ML-r2SCAN predicts that ordered BaIn0.5Al3.5 (P-4m2) has a shear modulus G of 36.3 GPa. ML-r2SCAN gives Cr2ZnInO4 (I-42m) a shear modulus G of 34.1 GPa. ML-r2SCAN predicts that Ti4FeSn3 (Pmma) has a shear modulus G of 54 GPa. ML-r2SCAN predicts that Mn2PdPt9 (P4/mmm) has a shear modulus G of 84 GPa. ML-r2SCAN+rVV10 predicts that In31Cu3AsP32 (Fmm2) has a shear modulus G of 29.6 GPa. ML-r2SCAN gives Al7CoCu7NiGe (P1) a shear modulus G of 67 GPa. ML-r2SCAN gives Ra2Zn7(AsO4)6 (P-3) a shear modulus G of 32.4 GPa. ML-r2SCAN+rVV10 gives WNbGa4 (F222) a shear modulus G of 95 GPa. ML-r2SCAN gives Ba5Sr5SiHgPd8 (P-4m2) a shear modulus G of 15.7 GPa. ML-r2SCAN predicts that AgSb2O6 (C2/c) has a shear modulus G of 47.5 GPa. ML-r2SCAN gives Y3Zr2InSn2 (Cmcm) a shear modulus G of 43.4 GPa. ML-r2SCAN gives Mg2Co2Ga (Immm) a shear modulus G of 44.7 GPa.